Surrogate-model predictions

We ran ML-HSE06 on the W-on-Hf substitution and an empty Hf lattice site side by side in o-HfO2 (space group Pca21) (remark: shallow levels aren't counted) and found that its ε(-4/-5) above the valence band maximum is 5.43 eV.